Wherever a method is named below, the value is a machine-learned estimate of what it would give, not a calculation or measurement. Some random noise has been added.

System: one vanadium atom in an interstitial position and substitutional vanadium on the Ge site in adjacent positions in the germanium lattice; functional: ML-estimated HSE06; binding energy (neutral pair relative to its separate neutral parts, positive if bound): 2.4 eV.
The ML-estimated HSE06 functional places the pair dissociation energy (energy needed to split the neutral pair into isolated neutral defects) for a defect pair in Si (Fd-3m) with the Au_Si substitutional defect next to interstitial Ti at about 1.6 eV.
As for a complex of the Ni_i defect and the S_i defect at nearest-neighbour separation in SiGe, ordered as zinc blende (the real alloy is random), the pair binding energy (energy of the isolated neutral defects minus that of the neutral pair) with ML-estimated HSE06 comes out at 1.6 eV.
For the capture energy (drop in energy on adding one neutral interstitial to the neutral cluster) of one vanadium atom in an interstitial position bound to a monovacancy with three Ga substituted in its first shell in silicon, ML-estimated HSE06 yields 1.8 eV.
The ML-estimated HSE06 functional places the neutral-pair binding energy for substitutional W on the Ge site immediately neighbouring the Mg_Si substitutional defect in SiGe, ordered as zinc blende (the real alloy is random) at 0.59 eV.
System: one C atom in an interstitial position bound to the vacancy-centred Zn2V cluster in Si (remark: all defects neutral); functional: ML-estimated HSE06; interstitial-to-cluster binding energy: about 4.8 eV.
Property: total cluster binding energy; system: a cluster of three N and one Ga substituted next to a vacancy in Si (remark: all defects neutral); ML-estimated HSE06 value: about 8.75 eV.
For one Cd atom in place of a host Ge atom in the first coordination shell of the N_Si substitutional defect in SiGe, ordered as zinc blende (the real alloy is random), ML-estimated HSE06 gives the neutral-pair binding energy (positive when the pair is more stable than its separate neutral parts) as 2.4 eV.
Based on ML-estimated HSE06, the pairwise binding energy for the nearest-neighbour configuration of Ba at a site normally held by Ge and the Sb-on-Ge substitution in SiGe (F-43m) (remark: all defects neutral) is estimated at about 1.5 eV.
Note on the S interstitial directly beside a single Cu interstitial in SiGe (F-43m): pairing energy (isolated neutral defects minus neutral pair, positive if bound) with ML-estimated HSE06 is about 1.0 eV.
The ML-estimated HSE06 value of the neutral-state binding energy for Ge (Fd-3m) with the Fe_i defect sitting right next to Ag occupying one Ge site is 1.33 eV.
With the ML-estimated HSE06 functional, the neutral-pair binding energy (positive when the pair is more stable than its separate neutral parts) for a single Li atom replacing Si and the Ni_i defect on neighbouring sites in SiGe, ordered as zinc blende (the real alloy is random) works out to 1.9 eV.
Checked the ML-estimated HSE06 binding energy (drop in energy from two distant neutral defects to one neutral pair) for a defect pair in SiGe, ordered as zinc blende (the real alloy is random) with Ni on the Ge sublattice next to the Cr-on-Ge substitution and got 0.4 eV.
For the neutral binding energy (referenced to the two isolated neutral defects, positive if pairing is favoured) for a single Co atom replacing Si directly beside the Ga-on-Si substitution in SiGe, the ML-estimated HSE06 value is 0.7 eV.
The ML-estimated HSE06 data give the total binding energy (neutral cluster relative to all its separate neutral parts, positive if bound) for a vacancy with three C and one Zn on neighbouring lattice sites in silicon as 3.3 eV.
